Surrogate-model predictions

HfTe₅ (010) (Cmcm) covered by Ca (111) (Fm3̄m) | surrogate r2SCAN+rVV10 | interface separation energy: 1.89 J/m2
R-3m NaYS2(10-14) on Pbam Bi2Al4O9(010) | surrogate r2SCAN+rVV10 | interface separation energy: 0.52 J/m2
P6/mmm CoSn(0001) on Pm-3m NdCd(100) | surrogate r2SCAN+rVV10 | interface separation energy: 3.53 J/m2
Cu (111) (Fm3̄m) covered by TbZn (100) (Pm3̄m) | surrogate r2SCAN+rVV10 | interface separation energy: 3.01 J/m2
Sr(001) on NaTaO3(010) (orthorhombic perovskite structure) | surrogate r2SCAN+rVV10 (remark: this method failed a lab check: a work of adhesion's change between two substrates) | work of interfacial separation per unit area: 0.96 J/m2
Pm-3m CoAl(110) on P-3m1 La2O2S(0001) | surrogate r2SCAN+rVV10 (remark: this method failed a lab check: work of separation) | interface separation energy: 1.03 J/m2
Na₃AgO₂ (001) (Ibam) covered by HfH₂ (101) (I4/mmm) | surrogate r2SCAN+rVV10 (remark: this method failed a lab check: work of separation) | interface separation energy: 0.85 J/m2
Mo₂GaC (101̄2) (P6₃/mmc) covered by NbN (101̄2) (P6̄m2) | surrogate r2SCAN+rVV10 | interface separation energy: 3.93 J/m2
B₆As (101̄1) (R3̄m) covered by NbRu (101) (P4/mmm) | surrogate r2SCAN+rVV10 (remark: this method failed a lab check: work of separation) | interface separation energy: 4.03 J/m2
Sn (110) (I4₁/amd) covered by ScNi₂ (111) (Fd3̄m) | surrogate r2SCAN+rVV10 | interface separation energy: 2.73 J/m2
Cmcm YSi(010) on P6/mmm TiB2(10-12) | surrogate r2SCAN+rVV10 | interface separation energy: 2.39 J/m2
CaCO₃ (101̄1) (R3̄c) covered by NiSb (101̄0) (P6₃/mmc) | surrogate r2SCAN+rVV10 (remark: this method failed a lab check: work of separation) | interface separation energy: 0.27 J/m2